Approximate values: calculated results with some random noise added.

The approximate DFT (r2SCAN) functional places the E(dopant in AlN) − E(dopant in GaN) for the As-on-N substitutional defect at the interface of AlN on (0001)-oriented GaN (2.85×10¹⁴/cm²) at 1.56 eV.
The approximate DFT (r2SCAN) value of the ΔE for impurity transfer (bulk Si → bulk Si₀.₅Ge₀.₅) for Tl_Ge or Tl_Si at the Si₀.₅Ge₀.₅/Si(111) interface (1.95×10¹⁴/cm²) (remark: the alloy is an ordered stand-in) is about -0.28 eV.
Property: ΔE for impurity transfer (bulk Si → bulk Si₀.₇₅Ge₀.₂₅); system: Ga_Ge or Ga_Si at the Si₀.₇₅Ge₀.₂₅/Si(110) interface (1.19×10¹⁴/cm²) (remark: the alloy is an ordered stand-in); approximate hybrid DFT (HSE06) value: about -0.15 eV.
Result for Se substituting for Ge or Si at the interface between Si₀.₅Ge₀.₅ and the Ge(001) substrate (1.55×10¹⁴/cm²) (remark: the alloy is an ordered stand-in), approximate hybrid DFT (HSE06) level, ΔE for impurity transfer (bulk Ge → bulk Si₀.₅Ge₀.₅): about -0.2 eV.
When Ga_Ge or Ga_Si at the Si₀.₇₅Ge₀.₂₅/Si(001) interface (1.69×10¹⁴/cm²) (remark: the alloy is an ordered stand-in) is treated with approximate DFT (r2SCAN), the ΔE for impurity transfer (bulk Si → bulk Si₀.₇₅Ge₀.₂₅) is about -0.1 eV.
The short answer is that the approximate DFT (r2SCAN) ΔE for impurity transfer (bulk Si → bulk Si₀.₇₅Ge₀.₂₅) for F in an interfacial interstitial site of the Si₀.₇₅Ge₀.₂₅/Si(001) heterostructure (1.69×10¹⁴/cm²) (remark: the alloy is an ordered stand-in) is -0.01 eV.
Approximate DFT (r2SCAN) puts the E(dopant in In₀.₅Ga₀.₅P) − E(dopant in GaAs) for nitrogen substituted for arsenic or phosphorus at the interface between In₀.₅Ga₀.₅P and the GaAs(001) substrate (1.56×10¹⁴/cm²) at about -0.20 eV.
If you need the ΔE for impurity transfer (bulk Si → bulk Si₀.₅Ge₀.₅) for Se in place of Ge or Si at the interface of Si0.5Ge0.5 on Si(110) (1.19×10¹⁴ per cm²) (remark: the alloy is an ordered stand-in), approximate hybrid DFT (HSE06) gives -0.2 eV.
With the approximate DFT (r2SCAN) functional, the partition energy ΔE_part (in Ge relative to in Si) for substitutional Zn on Ge or Si sites at the Ge/Si(111) interface (1.95×10¹⁴/cm²) works out to about -0.93 eV.
This section concerns In in place of Ge or Si at the interface of Si on Si0.75Ge0.25(001) (1.66×10¹⁴ per cm²) (remark: the alloy is an ordered stand-in), whose partitioning energy (bulk Si minus bulk Si₀.₇₅Ge₀.₂₅) in approximate hybrid DFT (HSE06) is about 0.12 eV.
We report the approximate hybrid DFT (HSE06) E(dopant in In₀.₅Al₀.₅As) − E(dopant in InP) for the fluorine interstitial at the interface between In₀.₅Al₀.₅As and the InP(001) substrate (1.43×10¹⁴/cm²) as -0.92 eV.
The approximate DFT (r2SCAN) functional places the partition energy ΔE_part (in Ge relative to in Si) for interstitial Br at the Ge/Si(110) interface (1.59×10¹⁴/cm²) (remark: another sort of site lies lower) at -0.2 eV.
The approximate DFT (r2SCAN) number for the ΔE for impurity transfer (bulk Si → bulk Si₀.₅Ge₀.₅) of Te_Ge or Te_Si at the Si₀.₅Ge₀.₅/Si(111) interface (1.95×10¹⁴/cm²) (remark: the alloy is an ordered stand-in) is 0.00 eV.
Going by approximate DFT (r2SCAN), the ΔE for impurity transfer (bulk Ge → bulk Si₀.₅Ge₀.₅) for H in an interfacial interstitial site of the Si₀.₅Ge₀.₅/Ge(001) heterostructure (1.55×10¹⁴/cm²) (remark: the alloy is an ordered stand-in) should be -0.1 eV.
Modelling S in place of P at the interface of In0.5Al0.5P on In0.5Ga0.5P(001) (1.55×10¹⁴ per cm²) with approximate DFT (r2SCAN), one finds that the E(dopant in In₀.₅Al₀.₅P) − E(dopant in In₀.₅Ga₀.₅P) is -0.1 eV.
Checked the approximate hybrid DFT (HSE06) ΔE for impurity transfer (bulk Si → bulk Si₀.₇₅Ge₀.₂₅) for Br as an interstitial at the interface of Si0.75Ge0.25 on Si(001) (1.69×10¹⁴ per cm²) (remark: the alloy is an ordered stand-in) and got -0.09 eV.
Based on approximate DFT (r2SCAN), the ΔE for impurity transfer (bulk Ge → bulk Si₀.₅Ge₀.₅) for Bi substituting for Ge or Si at the interface between Si₀.₅Ge₀.₅ and the Ge(001) substrate (1.55×10¹⁴/cm²) (remark: the alloy is an ordered stand-in) is estimated at -0.2 eV.
For Sb in place of P at the interface of In0.5Al0.5P on In0.5Ga0.5P(001) (1.55×10¹⁴ per cm²), the E(dopant in In₀.₅Al₀.₅P) − E(dopant in In₀.₅Ga₀.₅P) at the approximate hybrid DFT (HSE06) level of theory is 0.2 eV.
